{"compound": "strontium orthostannate", "space_group": "I4/mmm", "system": "Cl_O", "method": "ML-r2SCAN with HSE06 band edges", "remark": "further charges may be stable", "transition level above valence band (+1/0) [eV]": 4.29}
{"compound": "AsSe2", "space_group": "C2", "system": "Br_Se", "method": "ML-HSE", "remark": "further charges may be stable", "transition level above valence band (+1/0) [eV]": 1.11}
{"compound": "AgIn2AsS2", "space_group": "I-4m2", "system": "F_S", "method": "ML-r2SCAN+rVV10 with HSE06 band edges", "remark": "further charges may be stable", "transition level above valence band (+1/0) [eV]": 0.77}
{"compound": "Ca3Al2As4", "space_group": "C2/c", "system": "Si_Al", "method": "ML-r2SCAN with HSE06 band edges", "remark": "further charges may be stable", "transition level above valence band (+1/0) [eV]": 1.40}
{"compound": "AuInAl2Te4", "space_group": "I-42m", "system": "interstitial Te", "method": "ML-r2SCAN+rVV10 with HSE06 band edges", "remark": "further charges may be stable", "transition level above valence band (+1/0) [eV]": 0.36}
{"compound": "FePS", "space_group": "P2_1/c", "system": "Cl_S", "method": "ML-r2SCAN with HSE06 band edges", "remark": "further charges may be stable", "transition level above valence band (+1/0) [eV]": 0.66}
{"compound": "GaAl2P3", "space_group": "Cc", "system": "Si on Ga's site", "method": "ML-HSE", "remark": "further charges may be stable", "transition level above valence band (+1/0) [eV]": 2.25}
{"compound": "magnesium fluoride", "space_group": "P4_2/mnm", "system": "Fe_Mg", "method": "ML-HSE", "remark": "further charges may be stable", "transition level above valence band (+1/0) [eV]": 4.38}
{"compound": "Ge2SeS", "space_group": "Pmc2_1", "system": "Sb_Ge", "method": "ML-HSE", "remark": "further charges may be stable", "transition level above valence band (+1/0) [eV]": 1.25}
{"compound": "Bi2Te2Se", "space_group": "R-3m", "system": "Se_Bi", "method": "ML-HSE", "remark": "further charges may be stable", "transition level above valence band (+1/0) [eV]": 0.33}
{"compound": "beryllia", "space_group": "P6_3mc", "system": "V_O", "method": "ML-r²SCAN", "remark": "further charges may be stable", "transition level above valence band (+1/0) [eV]": 4.14}
{"compound": "InAlN2", "space_group": "Pmc2_1", "system": "H_i", "method": "ML-r2SCAN with HSE06 band edges", "remark": "further charges may be stable", "transition level above valence band (+1/0) [eV]": 2.46}